Machine-learning estimates for real and hypothetical materials (not simulated directly):

At the ML-r²SCAN with HSE06 band edges level, the Zr3Au/AlSb(001) interface (remark: this method failed a lab check) shows a Schottky barrier height for electrons of 0.8 eV.
At the ML-r²SCAN+rVV10 level, triclinic C11Br12N2O9 [P-1, no. 2] shows a formation enthalpy of -0.2 eV per atom.
At the ML-DFT (r2SCAN) level, trigonal Lu5Mo2TiN8 [P-3m1, no. 164] shows a shear elastic modulus of 158 GPa.
At the ML model of the study of adsorption in HSE06+D4 (starting from r²SCAN's structures) level, the monoclinic calcium monoaluminate (10-1) surface [P2_1, no. 4] shows an OH adsorption energy (HSE06+D4) of 0.9 eV.
According to ML-DFT (r2SCAN), Nb6TiPd [I4/mmm] has an unscreened plasma frequency of 4.7 eV.
At the ML-r²SCAN+rVV10 with HSE06 band edges level, a P6/mmm YSi2(10-10)/R3m MoS2(0001) Schottky contact (remark: this method failed a lab check) shows a Schottky barrier height for electrons of 0.4 eV.
At the ML-r²SCAN with HSE06's shift level, non-crystalline Se-Si (23 at.% Si, balance Se) (remark: a learned potential made the glass; this method failed a lab check) shows a predicted Tauc-plot optical bandgap of 1.9 eV.
At the ML-r²SCAN+rVV10 level, non-crystalline Sn-W-Sc-O (cation ratio Sn:W:Sc = 35:34:31) (remark: a learned potential made the glass) shows a ΔE_form of -2.5 eV per atom.